La6C2Te3Se (C2/m) | ML-r2SCAN | A^U: 0.75
LaCu2AsW (Cmcm) | ML-r2SCAN | A^U: 0.37
Ba2NiIrSn4 (P3m1) | ML-r2SCAN | A^U: 1.54
Cr2CoO (Pnma) | ML-r2SCAN | A^U: 0.197
SrMg10Zn2 (Cmmm) | ML-r2SCAN | A^U: 0.32
AgInSn2O6 (C2/c) | ML-r2SCAN | A^U: 1.93
SmZrSb (I4/mmm) | ML-r2SCAN | A^U: 0.49
SrMgLu4O8 (P4/nmm) | ML-r2SCAN | A^U: 0.65